Machine-learning estimates, not calculations

## vanadium(110) (Im$\bar{3}$m)/zirconia(100) (Pca2$_1$) stack
estimated r2SCAN+rVV10 results
remark: this method failed a lab check: work of separation
work of separation (WoS): 2.92 J/m²

## Ta$_3$Al$_2$C(110) (P4$_1$32)/palladium(111) (Fm$\bar{3}$m) stack
estimated r2SCAN+rVV10 results
work of separation (WoS): 5.21 J/m²

## NiMnSb(100) (F$\bar{4}$3m)/zinc selenide (110) (F$\bar{4}$3m) stack
estimated r2SCAN+rVV10 results
remark: this method failed a lab check: work of separation
work of separation (WoS): 1.32 J/m²

## lithium fluoride (100) (Fm$\bar{3}$m)/YNiBi(100) (F$\bar{4}$3m) stack
estimated r2SCAN+rVV10 results
work of separation (WoS): 0.45 J/m²

## LaCd(100) (Pm$\bar{3}$m)/copper indium sulfide (101) (I$\bar{4}$2d) stack
estimated r2SCAN+rVV10 results
remark: this method failed a lab check: work of separation
work of separation (WoS): 2.47 J/m²

## ruthenium(10$\bar{1}$1) (P6$_3$/mmc)/Cu$_6$Sn$_5$(110) (C2/c) stack
estimated r2SCAN+rVV10 results
work of separation (WoS): 3.39 J/m²

## YGe(010) (Cmcm)/tantalum diboride (10$\bar{1}$1) (P6/mmm) stack
estimated r2SCAN+rVV10 results
work of separation (WoS): 2.67 J/m²

## diiridium phosphide (100) (Fm$\bar{3}$m)/titanium dioxide (110) (P4$_2$/mnm) stack
estimated r2SCAN+rVV10 results
remark: this method failed a lab check: work of separation
work of separation (WoS): 1.36 J/m²

## bismuth telluride (0001) (R$\bar{3}$m)/KLaO$_2$(10$\bar{1}$4) (R$\bar{3}$m) stack
estimated r2SCAN+rVV10 results
work of separation (WoS): 0.36 J/m²

## hafnium monosilicide (110) (Pnma)/silicon carbide (110) (F$\bar{4}$3m) stack
estimated r2SCAN+rVV10 results
remark: this method failed a lab check: work of separation
work of separation (WoS): 3.03 J/m²

## Ru$_2$Si(010) (Pnma)/sodium oxide (110) (Fm$\bar{3}$m) stack
estimated r2SCAN+rVV10 results
remark: this method failed a lab check: work of separation
work of separation (WoS): 1.68 J/m²

## lithium(100) (Im$\bar{3}$m)/cobalt monoboride (001) (Pnma) stack
estimated r2SCAN+rVV10 results
work of separation (WoS): 2.71 J/m²

## CaAgAs(10$\bar{1}$0) (P$\bar{6}$2m)/strontium chloride (111) (Fm$\bar{3}$m) stack
estimated r2SCAN+rVV10 results
work of separation (WoS): 0.57 J/m²

## titanium nitride (100) (Fm$\bar{3}$m)/TbMg(110) (Pm$\bar{3}$m) stack
estimated r2SCAN+rVV10 results
work of separation (WoS): 1.89 J/m²

## R-3c Ti2O3(01-12) on Fd-3m LaRh2(110)
estimated r2SCAN+rVV10 results
work of separation (WoS): 2.21 J/m²

## ScAlN$_2$(100) (Pmc2$_1$) [wurtzite (11-20)]/magnesium aluminate (111) (Fd$\bar{3}$m) stack
estimated r2SCAN+rVV10 results
work of separation (WoS): 3.14 J/m²